ML estimates for real and hypothetical materials (not first-principles results):

Compound	Functional	Remark	Ideal work of separation with unrelaxed surfaces [J/m²]
CuRe on amorphous Al2O3	ML-r2SCAN	a learned potential made the glass	1.29